Surrogate-model predictions

formula; space group; case; functional; result
diamond cubic Si; -; Pd atom occupying a Si site next to a Se_Si substitution; surrogate HSE06; complex binding energy, Pd_Si(-1) + Se_Si(+1) → Pd_Si–Se_Si(0) 1.48 eV
zinc-blende ZnSe; -; substitutional Ti on the Zn sublattice paired with W replacing a Zn atom; ML-HSE06; binding energy (positive if they attract) (Fermi level at the conduction band's bottom) 0.16 eV
HfZrO4; Pc; complex of a N atom occupying an O site and P in place of one O atom, an ordered alloy; surrogate HSE06; equilibrium binding energy at the host's own trapped hole's level -3.39 eV
cubic Y2O3; Ia-3; Cu on the Y site paired with Ge substituting for Y; ML-HSE06; binding energy (positive if they attract) (Cu_Y(-2) + Ge_Y(+1) → Cu_Y–Ge_Y(-1)) 1.01 eV
α-Al2O3; -; complex of Li at an interstitial site and one C atom in place of a host Al atom at nearest-neighbour separation; ML-estimated HSE06; binding energy (positive if they attract) (C_Al(-3) + Li_i(-1) → C_Al–Li_i(-4)) 4.29 eV
HfO2; Pca21; Ag_Hf substitution next to Lu replacing a Hf atom; ML-HSE06; complex binding energy, Ag_Hf(-2) + Lu_Hf(-1) → Ag_Hf–Lu_Hf(-3) -0.14 eV
alpha-quartz SiO2; -; complex of substitutional Ca on the Si site and substitutional B on the Si site at nearest-neighbour separation; ML-predicted HSE06; defect-pair binding energy for B_Si(0) + Ca_Si(0) → B_Si–Ca_Si(0) 2.48 eV
bulk 2H-MoS2; -; Sn-on-Mo substitution and the V_S defect on neighbouring sites; surrogate HSE06; pair binding energy for a Fermi level at the conduction band's bottom 0.07 eV
monoclinic ZrO2; -; interstitial Mn beside In replacing a Zr atom; ML-predicted HSE06; binding energy (positive if they attract) (In_Zr(-1) + Mn_i(+1) → In_Zr–Mn_i(0)) 0.53 eV
alpha-quartz GeO2; P3121; Mn on Ge's site next to interstitial Ni; ML-HSE06; equilibrium binding energy at the conduction band's bottom 0.58 eV
Si2N2O; Cmc21; C at a N site paired with Nb substituting for Si; ML-estimated HSE06; binding energy with the Fermi level at the conduction band's bottom -0.92 eV
4H-SiC; -; Sc_Si substitution next to a nickel interstitial; surrogate HSE06; binding energy with pair and constituents neutral 1.7 eV